Estimated by a model fitted to DFT

ML-r2SCAN+rVV10 gives P63/mmc Ta4AlC3(0001) on Fm-3m ZrB12(111) a work of separation of 7.77 J/m².